# Properties predicted by machine learning for possibly hypothetical materials

Calculations on amorphous Si–Ge–Ti–O (12.7 at.% Si, 11.7 at.% Ge, 9 at.% Ti and 66.7 at.% O) with ML-r2SCAN+rVV10 (remark: a learned potential made the glass) yield a Young's modulus of 57 GPa.
Calculations on amorphous Al–Zr–Y–Zn–O (20.3 at.% Al, 13.2 at.% Zr, 3 at.% Y, 1.1 at.% Zn and 62.4 at.% O) with ML-r2SCAN+rVV10 (remark: a learned potential made the glass) yield a Young's modulus of 141 GPa.
Calculations on amorphous Si53C33H14 at 1.760 g/cm³ with ML-r2SCAN+rVV10 (remark: a learned potential made the glass) yield a Young's modulus of 74 GPa.
Calculations on amorphous NbCoC (atomic ratio Nb:Co:C = 42:40:18, 1.929 g/cc) with ML-r2SCAN+rVV10 (remark: a learned potential made the glass) yield a Young's modulus of 156 GPa.
With ML-r2SCAN+rVV10, we obtain for amorphous SrTeSe (atomic ratio Sr:Te:Se = 21:29:50) (remark: a learned potential made the glass) a Young's modulus of 23 GPa.
With ML-r2SCAN+rVV10, we obtain for amorphous Zn–Ga–Al–O (18.8 at.% Zn, 17.5 at.% Ga, 7.4 at.% Al and 56.2 at.% O) (remark: a learned potential made the glass) a Young's modulus of 102 GPa.
With ML-r2SCAN, we obtain for amorphous WYTa (atomic ratio W:Y:Ta = 68:30:2) (remark: a learned potential made the glass; the modulus is about 15% above a fully relaxed glass's) a Young's modulus of 99 GPa.
Calculations on amorphous FeZrNbB (atomic ratio Fe:Zr:Nb:B = 74:16:3:7) with ML-r2SCAN (remark: a learned potential made the glass; the modulus is about 15% above a fully relaxed glass's) yield a Young's modulus of 124 GPa.
With ML-r2SCAN+rVV10, we obtain for amorphous SiCN:H (43 at.% Si, 10 at.% C, 26 at.% N and 21 at.% H, 2.465 g/cc) (remark: a learned potential made the glass) a Young's modulus of 157 GPa.
With ML-r2SCAN+rVV10, we obtain for amorphous Zr62Si27Ta11 oxide (remark: a learned potential made the glass) a Young's modulus of 108 GPa.
With ML-r2SCAN+rVV10, we obtain for amorphous Hf–Ta–Zr–O (20.5 at.% Hf, 7.4 at.% Ta, 4.2 at.% Zr and 67.9 at.% O) (remark: a learned potential made the glass) a Young's modulus of 137 GPa.
Calculations on amorphous La–Ti–Nb–O (26.3 at.% La, 7.1 at.% Ti, 3.7 at.% Nb and 62.9 at.% O) with ML-r2SCAN+rVV10 (remark: a learned potential made the glass) yield a Young's modulus of 85 GPa.
Calculations on amorphous ZrCo (atomic ratio Zr:Co = 69:31) with ML-r2SCAN (remark: a learned potential made the glass; the modulus is about 15% above a fully relaxed glass's) yield a Young's modulus of 74 GPa.
Calculations on amorphous C89Nb11 oxide with ML-r2SCAN+rVV10 (remark: a learned potential made the glass) yield a Young's modulus of 40 GPa.
With ML-r2SCAN+rVV10, we obtain for amorphous Hf–Zr–O–N (30.5 at.% Hf, 7.6 at.% Zr, 33.4 at.% O and 28.5 at.% N) (remark: a learned potential made the glass) a Young's modulus of 163 GPa.
With ML-r2SCAN+rVV10, we obtain for amorphous Ga–In–Al–La–O (21.6 at.% Ga, 9.2 at.% In, 8 at.% Al, 1.2 at.% La and 60 at.% O) (remark: a learned potential made the glass) a Young's modulus of 116 GPa.
With ML-r2SCAN+rVV10, we obtain for amorphous Zr–Lu–O (27.6 at.% Zr, 6.9 at.% Lu and 65.5 at.% O) (remark: a learned potential made the glass) a Young's modulus of 136 GPa.
Calculations on amorphous AgPTeSe (atomic ratio Ag:P:Te:Se = 8:5:84:3) with ML-r2SCAN+rVV10 (remark: a learned potential made the glass) yield a Young's modulus of 23 GPa.
With ML-r2SCAN, we obtain for amorphous W53B40Si7 (remark: a learned potential made the glass; the modulus is about 15% above a fully relaxed glass's) a Young's modulus of 293 GPa.
Calculations on amorphous CuLaB (atomic ratio Cu:La:B = 59:21:20) with ML-r2SCAN (remark: a learned potential made the glass; the modulus is about 15% above a fully relaxed glass's) yield a Young's modulus of 63 GPa.
Calculations on a-Fe₃₉Co₃₁Ta₁₄B₁₆ with ML-r2SCAN (remark: a learned potential made the glass; the modulus is about 15% above a fully relaxed glass's) yield a Young's modulus of 174 GPa.
Calculations on amorphous As24Sb10Te39Se27 with ML-r2SCAN+rVV10 (remark: a learned potential made the glass) yield a Young's modulus of 18 GPa.
Calculations on amorphous Si–Al–O–N (25.2 at.% Si, 13.6 at.% Al, 42.3 at.% O and 19 at.% N) with ML-r2SCAN+rVV10 (remark: a learned potential made the glass) yield a Young's modulus of 142 GPa.
Calculations on amorphous Ca–Si–O–N (27.2 at.% Ca, 16 at.% Si, 52.3 at.% O and 4.5 at.% N) with ML-r2SCAN+rVV10 (remark: a learned potential made the glass) yield a Young's modulus of 79 GPa.